Rough figures, taken from calculations and perturbed at random

approximate HSE06 gives a Ga_Ge substitution beside As on the Ge site in diamond-cubic Ge a complex binding energy with E_F at the valence band's top of 0.62 eV. approximate HSE06 gives the Li_Ga-H_i pair in monoclinic Ga2O3 a binding energy of the -1 complex of 1.39 eV. approximate HSE06 gives C on N's site next to a vacancy of N in hexagonal BN (remark: C_N–v_N(0) has rearranged away from the named sites) a neutral binding energy of 2.6 eV. approximate HSE06 predicts that the Au_Si-Na_i complex in c-Si has a binding energy with the Fermi level at the conduction band's bottom of 0.88 eV. approximate HSE06 predicts that fluorine in place of one oxygen atom paired with a fluorine atom occupying an oxygen site in rock-salt MgO has a stabilization energy of the pair in F_O(+1) + F_O(+1) + 2 e⁻ → F_O–F_O(0) of 0.98 eV. approximate HSE06 gives Sn on Ga's site next to Zn on Ga's site in InGaZnO4 [P2/m] (an ordered alloy) a pair binding energy (Sn_Ga(+1) + Zn_Ga(0) → Sn_Ga–Zn_Ga(+1)) of 0.51 eV. approximate HSE06 predicts that a missing P atom beside the Ga vacancy in zinc-blende GaP [F-43m] (remark: v_Ga can rearrange into a lower defect; v_P can rearrange into a lower defect) has an energy lowering upon pairing, v_Ga(-3) + v_P(+1) → v_Ga–v_P(-2) of 2.93 eV. approximate HSE06 predicts that the O vacancy next to the V_O defect in cubic Y2O3 has a fixed-charge binding energy (q = +1) of 0.4 eV. approximate HSE06 gives Sn on Ga's site next to Sn on Ga's site in zinc-blende GaAs [F-43m] a binding energy (positive if they attract) (Fermi level at mid-gap) of -0.59 eV. approximate HSE06 predicts that Al on Ti's site next to N on O's site in anatase (TiO2) (remark: Al_Ti–N_O(+6) may not be converged; the host may rearrange around N_O(+7); N_O(+7) may not be converged) has a binding energy (positive if they attract) (Al_Ti(-1) + N_O(+7) → Al_Ti–N_O(+6)) of 2.23 eV. approximate HSE06 predicts that a nearest-neighbor pair of B on the Si site and B at a Si site in beta-SiC has a binding energy when E_F lies at mid-gap of -0.63 eV. approximate HSE06 gives the H interstitial in the first coordination shell of H at an interstitial site in Hf0.5Zr0.5O2 in hafnia's polar orthorhombic form, with Hf and Zr in alternate (001) planes a fixed-charge binding energy (q = +2) of -0.12 eV. approximate HSE06 predicts that F occupying one S site directly beside one F atom in place of a host S atom in bulk 2H-MoS2 has a binding energy associated with F_S(-1) + F_S(0) → F_S–F_S(-1) of 0.69 eV. approximate HSE06 gives the Al_Ga-F_N complex in wurtzite GaN [P63mc] a binding energy associated with Al_Ga(0) + F_N(0) → Al_Ga–F_N(0) of -0.04 eV. approximate HSE06 predicts that Zn on the Cu sublattice with the Zn-on-Cu substitution as its nearest neighbour in Cu2O [Pn-3m] has a charge-conserving binding energy for Zn_Cu(0) + Zn_Cu(0) → Zn_Cu–Zn_Cu(0) of 1.02 eV. approximate HSE06 gives a Sc_Hf substitution beside substitutional F on the O sublattice in polar orthorhombic HfO2 [Pca21] a binding energy (positive if they attract) (F_O(-1) + Sc_Hf(-1) → F_O–Sc_Hf(-2)) of 0.31 eV. approximate HSE06 gives the O monovacancy immediately neighbouring a vacancy on the Zr sublattice in monoclinic ZrO2 (remark: v_Zr can rearrange into a lower defect) a binding energy (positive if they attract) (Fermi level at mid-gap) of 3.11 eV. approximate HSE06 gives the P_In substitutional defect directly beside the Cd-on-In substitution in zinc-blende InP [F-43m] a Fermi-level-dependent binding energy at the conduction band's bottom of 0.15 eV. approximate HSE06 gives the Cl-on-Te substitution and H at an interstitial site side by side in zinc-blende ZnTe a binding energy, neutral complex from neutral partners of 2.59 eV. approximate HSE06 gives a complex of a single Mg atom replacing Si and O substituting for N at nearest-neighbour separation in β-Si3N4 (remark: the host may rearrange around O_N(0)) a binding energy (positive if they attract) (between neutral defects) of 5.15 eV. approximate HSE06 gives the nearest-neighbour pair of a single Mg atom replacing Al and the C_O substitutional defect in α-Al2O3 [R-3c] an association energy for C_O(-1) + Mg_Al(-1) → C_O–Mg_Al(-2) of -1.28 eV. approximate HSE06 gives the Li_Zn-Na_Zn complex in wurtzite ZnO (remark: a level of Li_Zn(0) may be missing; Li_Zn probably holds its hole too weakly here; a level of Na_Zn may be missing) a binding energy associated with Li_Zn(0) + Na_Zn(-1) → Li_Zn–Na_Zn(-1) of 0.21 eV. approximate HSE06 gives a Si_La substitution paired with silicon in place of one lanthanum atom in hexagonal La2O3 [P-3m1] a fixed-charge binding energy (q = 0) of 1.23 eV. approximate HSE06 gives the nearest-neighbour configuration of a single Sb atom replacing Si and Sb substituting for Si in zinc-blende SiGe (an ordered alloy) an association energy for Sb_Si(+1) + Sb_Si(+1) → Sb_Si–Sb_Si(+2) of -0.57 eV. approximate HSE06 gives an O atom occupying a N site paired with a missing Si atom in Si2N2O [Cmc21] (remark: O_N–v_Si can rearrange into a lower defect; v_Si(-3) may not be converged; v_Si can rearrange into a lower defect) a binding energy (positive if they attract) (O_N(+1) + v_Si(-3) → O_N–v_Si(-2)) of 4.15 eV. approximate HSE06 gives the C_As-V_Al pair in B3 AlAs (remark: C_As–v_Al(0) can rearrange into a lower defect; C_As–v_Al can rearrange into a lower defect; v_Al(+1) can rearrange into a lower defect; v_Al can rearrange into a lower defect) a binding energy (positive if they attract) (Fermi level at the valence band's top) of 0.28 eV. approximate HSE06 predicts that Ga at a site normally held by Al with the V_Al defect as its nearest neighbour in wurtzite AlN [P63mc] (remark: Ga_Al–v_Al can rearrange into a lower defect; v_Al can rearrange into a lower defect) has a binding energy (positive if they attract) (Fermi level at the valence band's top) of 0.24 eV. approximate HSE06 predicts that As on B's site next to As on B's site in zinc-blende BAs has a pair binding energy for a Fermi level at the valence band's top of -1.49 eV. approximate HSE06 gives the H interstitial next to the Zr vacancy in zircon (ZrSiO4) (remark: the host may rearrange around v_Zr–H_i(0); the host may rearrange around v_Zr(0)) a neutral-state association energy of 6.5 eV.